We used a machine-learned model to estimate what the named method would give for every value below; these are not calculations or measurements. Some random noise has been added.

ML-estimated HSE06 predicts the neutral-interstitial binding energy for the defect in silicon made by adding the Zn_i defect to the B3V cluster to be about 4.0 eV.
The ML-estimated HSE06 number for the pairing energy (isolated neutral defects minus neutral pair, positive if bound) of B on a host lattice site and substitutional Br in adjacent positions in the germanium lattice is 0.9 eV.
For the neutral-pair binding energy for the nearest-neighbour configuration of the Mo_i defect and Cr on the Ce sublattice in CeO2 (Fm-3m), the ML-estimated HSE06 value is 3.5 eV.
Next is an interface holding 8.8 atoms/nm² of Mn between Nb(110) and N-ended ε-Fe2N-type Ta2N(-12-11) (remark: not checked against measurements), where ML-estimated r2SCAN puts the work of separation at about 4.0 J/m2.
